IrCuHf2O8 [#65] by ML-r2SCAN+U -> degree of spin polarisation at the Fermi energy 35 %
BiRu4Zr3 [#166] by ML-r2SCAN+rVV10 -> degree of spin polarisation at the Fermi energy 56 %